Estimates from a network trained on simulations (not calculations):

compound, functional, remark, result
Ge/SiGe (Ge fraction 0.21875) heterojunction (substrate: Si0.375Ge0.625(001)), ML-HSE06 with spin–orbit coupling, this method failed a lab check, CBO (Si0.78125Ge0.21875 − Ge) -0.54 eV
InGaP (In fraction 0.875)/InAlP (In fraction 0.6875) heterojunction (substrate: InAs0.8125P0.1875(001)), ML-HSE06 with spin–orbit coupling, this method failed a lab check, CBO (In0.6875Al0.3125P − In0.875Ga0.125P) 0.38 eV
Ge/SiSn (Sn fraction 0.03125) heterojunction (substrate: Si0.25Ge0.75(001)), ML-HSE06 with spin–orbit coupling, this method failed a lab check, CBO (Si0.96875Sn0.03125 − Ge) -0.67 eV
In0.25Al0.6875Ga0.0625N/In0.25Al0.75N on GaN(10−10), ML-HSE06 with spin–orbit coupling, this method failed a lab check, CBO (In0.25Al0.75N − In0.25Al0.6875Ga0.0625N) 0.03 eV
GaAsP (P fraction 0.5625)/AlGaP (Al fraction 0.1875) heterojunction (substrate: GaAs(001)), ML-HSE06 with spin–orbit coupling, this method failed a lab check, CBO (Al0.1875Ga0.8125P − GaAs0.4375P0.5625) -0.26 eV
InGaAs (In fraction 0.8125)/Al0.125Ga0.875As0.4375Sb0.5625 heterojunction (substrate: In0.6875Al0.3125P(110)), ML-HSE06 with spin–orbit coupling, this method failed a lab check, CBO (Al0.125Ga0.875As0.4375Sb0.5625 − In0.8125Ga0.1875As) 0.69 eV
In0.4375Ga0.5625As0.1875P0.8125/InGaAs (In fraction 0.375) heterojunction (substrate: CdSe(110)), ML-HSE06 with spin–orbit coupling, this method failed a lab check, CBO (In0.375Ga0.625As − In0.4375Ga0.5625As0.1875P0.8125) -0.30 eV
In0.0625Al0.9375As0.375P0.625/GaAsP (P fraction 0.3125) heterojunction (substrate: In0.3125Ga0.6875As(001)), ML-HSE06 with spin–orbit coupling, this method failed a lab check, CBO (GaAs0.6875P0.3125 − In0.0625Al0.9375As0.375P0.625) 0.12 eV
Ge/InGaP (In fraction 0.3125) heterojunction (substrate: In0.375Ga0.625As(001)), ML-HSE06 with spin–orbit coupling, this method failed a lab check, CBO (In0.3125Ga0.6875P − Ge) 0.38 eV
AlSb/In0.0625Al0.1875Ga0.75As on AlSb(110), ML-HSE06 with spin–orbit coupling, this method failed a lab check, CBO (In0.0625Al0.1875Ga0.75As − AlSb) -1.36 eV
In0.375Al0.625P0.9375Sb0.0625/In0.6875Ga0.3125As0.25P0.75 heterojunction (substrate: In0.3125Ga0.6875As(110)), ML-HSE06 with spin–orbit coupling, this method failed a lab check, CBO (In0.6875Ga0.3125As0.25P0.75 − In0.375Al0.625P0.9375Sb0.0625) -0.36 eV
InAsP (P fraction 0.1875)/Al0.4375Ga0.5625As0.4375Sb0.5625 heterojunction (substrate: InAs(001)), ML-HSE06 with spin–orbit coupling, this method failed a lab check, CBO (Al0.4375Ga0.5625As0.4375Sb0.5625 − InAs0.8125P0.1875) 0.84 eV
ZnSeTe (Te fraction 0.3125)/GaAs heterojunction (substrate: GaAs(001)), ML-HSE06 with spin–orbit coupling, this method failed a lab check, CBO (GaAs − ZnSe0.6875Te0.3125) -0.21 eV
In0.25Al0.75P0.4375Sb0.5625/InAlAs (In fraction 0.8125) heterojunction (substrate: In0.625Ga0.375As(110)), ML-HSE06 with spin–orbit coupling, this method failed a lab check, CBO (In0.8125Al0.1875As − In0.25Al0.75P0.4375Sb0.5625) -0.73 eV
MgS0.375Te0.625/Al0.0625Ga0.9375As on InP(001), ML-HSE06 with spin–orbit coupling, this method failed a lab check, CBO (Al0.0625Ga0.9375As − MgS0.375Te0.625) -0.93 eV
In0.1875Ga0.8125As0.5625P0.4375/In0.8125Al0.1875P on InSb(110), ML-HSE06 with spin–orbit coupling, this method failed a lab check, CBO (In0.8125Al0.1875P − In0.1875Ga0.8125As0.5625P0.4375) 0.48 eV
InGaAs (In fraction 0.9375)/InGaAs (In fraction 0.625) heterojunction (substrate: In0.81Al0.19As(001)), ML-HSE06 with spin–orbit coupling, this method failed a lab check, CBO (In0.625Ga0.375As − In0.9375Ga0.0625As) 0.06 eV
CdS/In0.625Al0.3125Ga0.0625As heterojunction (substrate: InAs(110)), ML-HSE06 with spin–orbit coupling, this method failed a lab check, CBO (In0.625Al0.3125Ga0.0625As − CdS) 0.03 eV
InAlSb (In fraction 0.5)/In0.5625Al0.375Ga0.0625Sb heterojunction (substrate: In0.8125Al0.1875Sb(001)), ML-HSE06 with spin–orbit coupling, this method failed a lab check, CBO (In0.5625Al0.375Ga0.0625Sb − In0.5Al0.5Sb) -0.16 eV
In0.0625Ga0.9375P/GaP on GaAs(001), ML-HSE06 with spin–orbit coupling, this method failed a lab check, CBO (GaP − In0.0625Ga0.9375P) -0.05 eV
InAsP (P fraction 0.6875)/In0.875Ga0.125As0.8125P0.1875 heterojunction (substrate: InAs0.0625P0.9375(110)), ML-HSE06 with spin–orbit coupling, this method failed a lab check, CBO (In0.875Ga0.125As0.8125P0.1875 − InAs0.3125P0.6875) -0.20 eV
In0.6875Al0.3125P/Al0.5Ga0.5As0.9375Sb0.0625 on InAs0.3125P0.6875(110), ML-HSE06 with spin–orbit coupling, this method failed a lab check, CBO (Al0.5Ga0.5As0.9375Sb0.0625 − In0.6875Al0.3125P) -0.05 eV
InAs/In0.375Ga0.625P on GaAs(001), ML-HSE06 with spin–orbit coupling, this method failed a lab check, CBO (In0.375Ga0.625P − InAs) 0.84 eV
ZnS0.5Te0.5/Al0.0625Ga0.9375As on AlAs(001), ML-HSE06 with spin–orbit coupling, this method failed a lab check, CBO (Al0.0625Ga0.9375As − ZnS0.5Te0.5) -0.44 eV